Estimates from a network trained on simulations for real and hypothetical materials (not calculations).

As4BaNi6 (space group P-6m2); ML-DFT-r2SCAN; ρλ figure of merit along the worst transport axis: 20.8 ×10⁻¹⁶ Ω m²
CsK2Nb2O8Y (space group P-3m1); ML-r²SCAN shifted to the HSE06 gap; estimated optical absorption onset relative to Eg: 0.161 eV
La4Mo2N13W3 (space group P3); ML-DFT-r2SCAN; E_coh per atom: 6.20 eV per atom
Ba2BrN (space group R-3m); ML-r²SCAN+rVV10; density-of-states mass md* for holes: 6.6 m0